# Neural-network predictions for known or invented materials (not calculations)

We ran an ML model of a dielectric-dependent hybrid + SOC on a β-AlIn0.5Ga0.5O3/β-(Al0.25Ga0.75)2O3 heterostructure (substrate: β-Ga2O3(010)) (remark: this method failed a lab check) and found that its hole barrier from the first layer into the second is -0.12 eV.
We ran ML-hybrid DFT (HSE06) on Ba23HgMo8O48 (space group P-42c) and found that its predicted band gap is 3.15 eV.
When Cu10AgGePd8 (space group P4/mmm) is calculated with ML-DFT (r2SCAN), the phonon-limited resistivity at 300 K is 4.7 μΩ cm.
When monolayer TiS3 on ZrC(100) is calculated with ML-r2SCAN+rVV10, the unrelaxed work of separation is 0.69 J/m².
We ran ML-DFT (r2SCAN) on the GaAs(001)/OsB2 interface and found that its interface energy is 1.82 J/m².
We ran an ML model of a dielectric-dependent hybrid + SOC on a Ca0.5Pb0.5ZrO3/BaZr0.5Sn0.5O3 heterostructure (substrate: LaInO3(001)) (remark: this method failed a lab check) and found that its electron barrier from the first layer into the second is 0.82 eV.
When Li6Ti2O7 (space group C2/c) is calculated with ML-DFT (r2SCAN), the bulk modulus is 112 GPa.
We ran ML-DFT (r2SCAN) on Sr3Si15GePb3S38 (space group P4/nmm) and found that its predicted band gap is 2.61 eV.
When the (110) Rb3Ba8AgP26 surface (space group Pbcm) (from the bulk band edges) is calculated with ML-hybrid DFT (HSE06), the ionization energy is 4.04 eV.
We ran ML-r2SCAN with HSE06 band edges on Mo on Bi's site in Ag5BiMo4O16 (space group C2/c) (remark: further charges may be stable) and found that its transition level above valence band (+1/0) is 1.98 eV.
We ran ML-DFT (r2SCAN) on an isolated Si solute atom in Ta (space group Im-3m) and found that its heat of solution from its element is -0.68 eV.
When the (201) CsPu3O9 surface (space group Cmmm) is calculated with ML-DFT (r2SCAN), the work function is 5.36 eV.